According to ML-DFT-r2SCAN, orthorhombic CaVO(AsO4) (space group P212121, orthorhombic) (at a temperature of 300 K) has a phonon frequency below which 90% of the heat is carried of 301 cm-1.